compound	symmetry	theory	bulk modulus [GPa]
rhombohedral Ga₂AlCrO₆	R3	ML-r2SCAN+U	236
monoclinic RbF	Cm	ML-DFT (r2SCAN)	27.9
Ta2UMo2O14	P-1	ML-r2SCAN+rVV10	46.2
Ba4Se3S	Cmmm	ML-DFT (PBEsol)	40.6
tetragonal RuRh₄Pt₅	P4/mmm	ML-DFT (r2SCAN)	275
cubic Cs₂YbCdF₆	Fm-3m	ML-DFT (r2SCAN)	57
monoclinic Zn₃Si₂Ge₄Pb₆O₂₁	C2/c	ML-DFT (r2SCAN)	65
tetragonal MoTi₄	I4/mmm	ML-DFT (r2SCAN)	124
hexagonal NbIrOs	P6₃/mmc	ML-r2SCAN+rVV10	332
tetragonal Ag₃TlSe₄	I-42m	ML-DFT (r2SCAN)	50.5
Ta6Mn5Co	Immm	ML-DFT (r2SCAN)	247
trigonal RbNa₃(SeS)(CO₃)	P3m1	ML-DFT (r2SCAN)	25.7
hexagonal MgGa₂N₂	P6₃/mmc	ML-r2SCAN+rVV10	154
tetragonal Au₄Ca₃	I4/mmm	ML-DFT (r2SCAN)	61
orthorhombic MnP₈PbS₆Br₂	Imm2	ML-r2SCAN+rVV10	21.4
tetragonal BaSc₁₀Ga₅Au₄	P4mm	ML-DFT (r2SCAN)	72